Predictions of a model fitted to DFT for known or invented materials.

When Ti8Cr3SnRh20 in Pbam, #55 is calculated with ML-r2SCAN, the ħω_p is 2.41 eV.
When NbFeGe in Cmcm, #63 is calculated with ML-r2SCAN, the ħω_p is 2.42 eV.
When Ba6Zn4GaAg4 in C2/c is calculated with ML-r2SCAN, the ħω_p is 2.07 eV.
We ran ML-r2SCAN on La2Ni5Pt5 in Pmmm, #47 and found that its ħω_p is 3.86 eV.
We ran ML-r2SCAN on AgPd2S4 in Fd-3m, #227 and found that its ħω_p is 2.62 eV.
When Zn5N2 in C2/c, #15 is calculated with ML-r2SCAN, the ħω_p is 2.66 eV.
We ran ML-r2SCAN on Zn2HfSn2 in C2/m, #12 and found that its ħω_p is 4.47 eV.
We ran ML-r2SCAN on Pd4Si3As9 in Cm, #8 and found that its ħω_p is 2.26 eV.
When TaAuPd2 in I4/mmm, #139 is calculated with ML-r2SCAN, the ħω_p is 3.96 eV.
When BaSr2Co4Si7Au3 in P1, #1 is calculated with ML-r2SCAN, the ħω_p is 2.83 eV.
We ran ML-r2SCAN on ZrScSi4Rh12 in Pnnm, #58 and found that its ħω_p is 2.63 eV.
When La2Co3NiSi4 in P-4m2 is calculated with ML-r2SCAN, the ħω_p is 3.19 eV.